{"formula": "LaZn₃", "sg": "R3̄m", "xc": "ML-r2SCAN meta-GGA", "plasma frequency [eV]": 3.8}
{"formula": "ThHfC2", "sg": "R-3m", "xc": "ML-r2SCAN, from the Fermi surface", "average plasma frequency ω_p [eV]": 3.4}
{"formula": "BaNiN₄", "sg": "Pbam", "xc": "ML-r2SCAN meta-GGA", "plasma frequency [eV]": 1.8}
{"formula": "MnSiTe₃", "sg": "R3̄", "xc": "ML-r2SCAN meta-GGA", "plasma frequency [eV]": 1.9}
{"formula": "Sr₅Ni₃", "sg": "P4/mmm", "xc": "ML-r2SCAN meta-GGA", "plasma frequency [eV]": 2.3}
{"formula": "Ti₂Nb₂Ni₄BIr₈", "sg": "P4̄", "xc": "ML-r2SCAN meta-GGA", "plasma frequency [eV]": 2.6}
{"formula": "Hf₇Pd₁₈PtAu₇", "sg": "P31m", "xc": "ML-r2SCAN meta-GGA", "plasma frequency [eV]": 2.9}
{"formula": "Mn₃Al₆SbTePt₂₅", "sg": "P6̄m2", "xc": "ML-r2SCAN+rVV10", "plasma frequency [eV]": 2.9}